Surrogate-model predictions

We ran ML-estimated r²SCAN+rVV10 on Pm-3m TiIr3(100) on P63/mmc Zr(0001) and found that its ideal work of separation is 6.31 J/m2.

We ran ML-estimated r²SCAN+rVV10 on the LaMg(111) (Pm$\bar{3}$m)/Ta$_{2}$O$_{5}$(100) (C2/c) interface (remark: this method failed a lab check: work of separation) and found that its ideal work of separation is 1.81 J/m2.

When the VIr$_{3}$(111) (Pm$\bar{3}$m)/ThOS(001) (P4/nmm) interface is calculated with ML-estimated r²SCAN+rVV10 (remark: this method failed a lab check: work of separation), the ideal work of separation is 1.99 J/m2.

When the TaN(100) (Fm$\bar{3}$m)/Ti$_{5}$Se$_{4}$(110) (I4/m) interface is calculated with ML-estimated r²SCAN+rVV10, the ideal work of separation is 1.24 J/m2.

When the TiIr$_{3}$(100) (Pm$\bar{3}$m)/La$_{2}$Si$_{2}$O$_{7}$(011) (P2$_{1}$/c) interface is calculated with ML-estimated r²SCAN+rVV10 (remark: this method failed a lab check: work of separation), the ideal work of separation is 1.41 J/m2.

We ran ML-estimated r²SCAN+rVV10 on the Mo(110) (Im$\bar{3}$m)/Hf$_{3}$Al$_{3}$C$_{5}$(0001) (P6$_{3}$/mmc) interface and found that its ideal work of separation is 3.59 J/m2.

We ran ML-estimated r²SCAN+rVV10 on the Ta(110) (Im$\bar{3}$m)/SrAgP(0001) (P6$_{3}$/mmc) interface (remark: this method failed a lab check: work of separation) and found that its ideal work of separation is 2.68 J/m2.

We ran ML-estimated r²SCAN+rVV10 on the Co$_{2}$Si(001) (Pnma)/In(101) (I4/mmm) interface and found that its ideal work of separation is 2.36 J/m2.

We ran ML-estimated r²SCAN+rVV10 on the FePt(001) (P4/mmm)/Co$_{2}$FeAl(100) (Fm$\bar{3}$m) interface and found that its ideal work of separation is 5.89 J/m2.

When the V$_{2}$GaC(0001) (P6$_{3}$/mmc)/LaRh$_{2}$(100) (Fd$\bar{3}$m) interface is calculated with ML-estimated r²SCAN+rVV10, the ideal work of separation is 3.85 J/m2.

We ran ML-estimated r²SCAN+rVV10 on the PdSi(011) (Pnma)/ScSb(100) (Fm$\bar{3}$m) interface and found that its ideal work of separation is 1.31 J/m2.

We ran ML-estimated r²SCAN+rVV10 on Im-3m K(100) on Fd-3m ZrW2(110) and found that its ideal work of separation is 1.12 J/m2.

When the LaAlO$_{3}$(01$\bar{1}$2) (R$\bar{3}$c)/BiGaO$_{3}$(001) (Pcca) interface is calculated with ML-estimated r²SCAN+rVV10, the ideal work of separation is 1.63 J/m2.

We ran ML-estimated r²SCAN+rVV10 on the Sr$_{2}$Nb$_{2}$O$_{7}$(010) (Cmc2$_{1}$)/TmOI(001) (P4/nmm) interface and found that its ideal work of separation is 0.3 J/m2.

We ran ML-estimated r²SCAN+rVV10 on P-3m1 SrZn2As2(0001) on P63/mmc MoTe2(0001) and found that its ideal work of separation is 0.44 J/m2.

We ran ML-estimated r²SCAN+rVV10 on the RuAl(111) (Pm$\bar{3}$m)/MoS$_{2}$(0001) (R3m) interface (remark: this method failed a lab check: work of separation) and found that its ideal work of separation is 1.66 J/m2.

When the Zr$_{2}$InN(0001) (P6$_{3}$/mmc)/Ge$_{2}$ON$_{2}$(100) (Cmc2$_{1}$) interface is calculated with ML-estimated r²SCAN+rVV10 (remark: this method failed a lab check: work of separation), the ideal work of separation is 4.11 J/m2.

When the Y$_{5}$Ge$_{3}$(10$\bar{1}$0) (P6$_{3}$/mcm)/MgPd(110) (Pm$\bar{3}$m) interface is calculated with ML-estimated r²SCAN+rVV10, the ideal work of separation is 2.41 J/m2.

We ran ML-estimated r²SCAN+rVV10 on the ThP(100) (Fm$\bar{3}$m)/PtSi(011) (Pnma) interface and found that its ideal work of separation is 1.83 J/m2.

When the Nb(100) (Im$\bar{3}$m)/RuSi(100) (P2$_{1}$3) interface is calculated with ML-estimated r²SCAN+rVV10 (remark: this method failed a lab check: work of separation), the ideal work of separation is 4.78 J/m2.

We ran ML-estimated r²SCAN+rVV10 on a Ga(010)/Sr-terminated cubic perovskite-type SrMoO$_{3}$(001) stack (remark: this method has passed no lab check, and failed one on pairs that react) and found that its ideal work of separation is 1.1 J/m2.

When the Rh(110) (Fm$\bar{3}$m)/Na(110) (Im$\bar{3}$m) interface is calculated with ML-estimated r²SCAN+rVV10, the ideal work of separation is 1.85 J/m2.

We ran ML-estimated r²SCAN+rVV10 on a Li(110)/X1 oxyorthosilicate-type La$_{2}$SiO$_{5}$($\bar{1}$01) stack (remark: this method failed a lab check: a work of adhesion's change between two substrates) and found that its ideal work of separation is 0.94 J/m2.

We ran ML-estimated r²SCAN+rVV10 on a Pt$_{3}$Sn(111)/Mo-terminated A15-type Mo$_{3}$Si(001) stack (remark: this method has passed no lab check, and failed one on pairs that react) and found that its ideal work of separation is 3.6 J/m2.